{"compound": "Al0.1875Ga0.8125Sb/Al0.75Ga0.25As on In0.8125Ga0.1875P(001)", "method": "ML-HSE06 + spin-orbit coupling", "remark": "this method failed a lab check", "valence band offset of Al0.1875Ga0.8125Sb with respect to Al0.75Ga0.25As [eV]": 1.24}
{"compound": "(1-11) Fr2In5Te6NO19 surface", "space_group": "P-1", "system": "from the bulk band edges", "method": "ML-DFT-r2SCAN", "ionization potential (IP) [eV]": 5.92}
{"compound": "ML SnSe2 on a Pd(110) electrode", "method": "ML-r2SCAN+rVV10", "unrelaxed W_sep [J m-2]": 2.33}
{"compound": "ZrAl2", "space_group": "P6/mmm", "method": "ML-DFT (LDA)", "shear elastic modulus [GPa]": 87}
{"compound": "YRhCo2", "space_group": "Immm", "system": "Co–Rh antisite pair, charge: 0", "method": "ML-DFT-r2SCAN", "formation energy of a close antisite pair [eV]": 0.06}
{"compound": "Immm V3B4(001) on Fm-3m CaF2(111)", "method": "ML-r2SCAN+rVV10", "remark": "this method failed a lab check", "work of separation [J m-2]": 0.87}
{"compound": "Mg4Te3O", "space_group": "Pmn21", "system": "O interstitial", "method": "ML-DFT-HSE06", "remark": "further charges may be stable", "(+1/0) charge transition level above the VBM [eV]": 0.40}
{"compound": "Tc solute in Al at 650 K", "method": "ML-DFT-r2SCAN", "ΔG_seg (bulk → GB) [eV]": -0.27}
{"compound": "YTh3Fe6Si12", "space_group": "R-3m", "method": "ML-DFT-r2SCAN", "shear elastic modulus [GPa]": 98}
{"compound": "interface of In0.9375Al0.0625As0.9375Sb0.0625 with GaAs0.75Sb0.25 (substrate: In0.875Al0.125As(001))", "method": "ML-HSE06 + spin-orbit coupling", "remark": "this method failed a lab check", "valence band offset of In0.9375Al0.0625As0.9375Sb0.0625 with respect to GaAs0.75Sb0.25 [eV]": -0.32}
{"compound": "CaYRh2In4", "space_group": "Amm2", "method": "ML-DFT-r2SCAN", "heat of formation [eV atom⁻¹]": -0.67}
{"compound": "BaGaGeTe4Rh2", "space_group": "R-3m", "system": "neutral missing Ba atom, Ba-rich", "method": "ML-DFT-r2SCAN", "formation enthalpy [eV]": 4.26}